Surrogate-model predictions

compound, system, functional, "complex binding energy, Al_Ge(-1) + Ni_i(0) → Al_Ge–Ni_i(-1) [eV]"
germanium, "nearest-neighbor pair of an extra, interstitial Ni atom and Al at a Ge site", surrogate HSE06, 0.18